Compound  Symmetry  Theory  Mean linear thermal expansion at 300 K [ppm/K]
Ta3In2SiB3Pt  P4/nmm  ML-r²SCAN  9